crystal, symmetry, functional, result
Li3KAs4Se2S6, "C2/m, No. 12", ML-r2SCAN, high-frequency dielectric constant 6.95
FeScS3, "R-3, No. 148", ML-r2SCAN and HSE06, high-frequency dielectric constant 10.2
Ca2Si2AsP3, "C2, No. 5", ML-r2SCAN and r2SCAN+rVV10, high-frequency dielectric constant 8.6
NbBe2N3, "Cc, No. 9", ML-HSE06, high-frequency dielectric constant 6.84
ZrAg4Se4, "I-42m, No. 121", ML-HSE06, high-frequency dielectric constant 6.35
TaPrCsKO5, "P4/nmm, No. 129", ML-r2SCAN, high-frequency dielectric constant 3.33
CaP2N4, "Cc, No. 9", ML-HSE06, high-frequency dielectric constant 4.01
LiMnAs2O7, P1, ML-B3LYP, high-frequency dielectric constant 3.32
SrRbF3, "P4/mbm, No. 127", ML-HSE06, high-frequency dielectric constant 1.96
Sr2TePb2SBr4, "P1, No. 1", ML-r2SCAN, ε_elec from r2SCAN 5.26
H15C30Br2N5Cl3F25, "P1, No. 1", ML-HSE06, high-frequency dielectric constant 2.28
CrSbO4H, "Pmc21, No. 26", "ML-HSE06, on the structure from r2SCAN+U", high-frequency dielectric constant 4.58
AgTlLi2Cl6, "R3, No. 146", ML-r2SCAN, high-frequency dielectric constant 4.03
Sr7CdNb16O32, Cm, ML-r2SCAN, ε_elec from r2SCAN 7.59
SrMgCr2PdO9, P-3m1, ML-r2SCAN, high-frequency dielectric constant 4.40
Tb2Sr2BaCl2O5, "I4/mmm, No. 139", ML-HSE06, high-frequency dielectric constant 3.38